Estimates for ideal, clean interfaces

I4/mcm CuAl2(110) on Pm-3m NbO(100); surrogate r2SCAN+rVV10; work of separation: 3.05 J/m2
NbO(100)/cubic TaN(100); surrogate r2SCAN+rVV10; work of separation: 4.69 J/m2
YIr2(100)/InTe(110); surrogate r2SCAN+rVV10; work of separation: 2.02 J/m2
LaCuO3(10-14)/Pt(110); surrogate r2SCAN+rVV10; work of separation: 2.37 J/m2
In4Se3(100)/LiF(100); surrogate r2SCAN+rVV10; work of separation: 0.32 J/m2
Zr(10-10)/NbAs(001); surrogate r2SCAN+rVV10; work of separation: 4.32 J/m2
Nb4O5(100)/cubic ZrO2(111); surrogate r2SCAN+rVV10 (remark: this method failed a lab check: work of separation); work of separation: 1.75 J/m2
P-6m2 MoP(0001) on I4/mcm Hf2Si(101); surrogate r2SCAN+rVV10; work of separation: 4.32 J/m2
Pmc21 AlGaN2(100) [wurtzite (11-20)] on 4H SiC(11-20); surrogate r2SCAN+rVV10; work of separation: 4.7 J/m2
Sm(0001)/Hf2Ge(101); surrogate r2SCAN+rVV10; work of separation: 2.63 J/m2
HfGeTe4(010)/Si3Ge(112) [diamond structure (110)]; surrogate r2SCAN+rVV10; work of separation: 0.77 J/m2
Sr(001) on MoSi2(110) (molybdenum disilicide structure); surrogate r2SCAN+rVV10 (remark: this method has passed no lab check, and failed one on pairs that react); work of separation: 1.5 J/m2
PdAs2(100)/NbGa3(001); surrogate r2SCAN+rVV10; work of separation: 2.22 J/m2
SrGa4(112)/WC(10-10); surrogate r2SCAN+rVV10; work of separation: 2.45 J/m2
CoSi(111)/CaZn2P2(0001); surrogate r2SCAN+rVV10 (remark: this method failed a lab check: work of separation); work of separation: 2.16 J/m2
Fm-3m NbN(100) on Pbcn W2C(111); surrogate r2SCAN+rVV10; work of separation: 3.37 J/m2
Ti2AlC(0001)/NbB(010); surrogate r2SCAN+rVV10; work of separation: 4.1 J/m2
Pd(001)/Mo2C(110); surrogate r2SCAN+rVV10 (remark: this method has passed no lab check, and failed one on pairs that react); work of separation: 4.21 J/m2
YP(100)/HgCdO2(010); surrogate r2SCAN+rVV10 (remark: this method failed a lab check: work of separation); work of separation: 1.32 J/m2
InP(100)/cubic GeTe(100); surrogate r2SCAN+rVV10; work of separation: 1.14 J/m2
BeS(111)B/ZnGa2O4(111); surrogate r2SCAN+rVV10; work of separation: 3.22 J/m2
ScRh3(110)/PrPt2(110); surrogate r2SCAN+rVV10; work of separation: 4.26 J/m2
LaCd(111)/KO(111); surrogate r2SCAN+rVV10 (remark: this method failed a lab check: work of separation); work of separation: 0.92 J/m2
I4/mcm CoSn2(110) on Fm-3m YP(100); surrogate r2SCAN+rVV10; work of separation: 1.1 J/m2
Sc(0001)/α-cristobalite-type SiO2(001); surrogate r2SCAN+rVV10 (remark: this method failed a lab check: a work of adhesion's change between two substrates); work of separation: 3.24 J/m2
Pnma Ru2Si(100) on R-3 SbI3(01-12); surrogate r2SCAN+rVV10 (remark: this method failed a lab check: work of separation); work of separation: 2.53 J/m2
Y3TaO7(010)/Ar(100); surrogate r2SCAN+rVV10; work of separation: 0.18 J/m2
CuAl2(110)/ScGe(001); surrogate r2SCAN+rVV10; work of separation: 1.89 J/m2
Nb(110)/ZnFe2O4(100); surrogate r2SCAN+rVV10 (remark: this method failed a lab check: work of separation); work of separation: 3.57 J/m2
NiAs(10-11)/BeS(111)A; surrogate r2SCAN+rVV10 (remark: this method failed a lab check: work of separation); work of separation: 1.19 J/m2
Nb4N5(001)/Cr3Si(100); surrogate r2SCAN+rVV10; work of separation: 3.26 J/m2
Fm-3m Pt(110) on Pnma Sb2S3(101); surrogate r2SCAN+rVV10 (remark: this method failed a lab check: work of separation); work of separation: 2.17 J/m2